Predictions of a model fitted to DFT for real and hypothetical materials

When monoclinic O6SiSn2 [C2/c] is calculated with ML-HSE, the high-frequency dielectric constant is 2.88.
We ran ML-r²SCANh on monoclinic BiCdF12NaO3Ti3 [Cc] and found that its high-frequency dielectric constant is 2.90.
When tetragonal C8H20BiKO4 [P4/nmm] is calculated with ML-r²SCAN and r²SCAN+rVV10, the high-frequency dielectric constant is 2.56.
When K3(YH3)4F3 [I-43d] is calculated with ML-r²SCAN, the high-frequency dielectric constant is 3.88.